Machine-learning estimates, not calculations

Within ML-estimated HSE06, the Ti–Ca complex (Ti_Mo–Ca_Mo) in 2H-molybdenum(IV) sulfide is found to have a binding energy of the complex for Ca_Mo× + Ti_Mo× -> (Ca_Mo-Ti_Mo)× (positive means attraction) of 0.86 eV. The C–Ca complex (C_i–Ca_Hf) in baddeleyite-type hafnium dioxide was studied in ML-HSE06, where its binding energy of the complex for Ca_Hf′′ + C_i′ -> (Ca_Hf-C_i)′′′ (positive means attraction) equals 0.03 eV.